Q: What does ML-r2SCAN+rVV10 with HSE06 band edges give for TiN(001) on HfO2(100) (polar orthorhombic hafnia structure)?
A: The electron barrier height is 1.58 eV.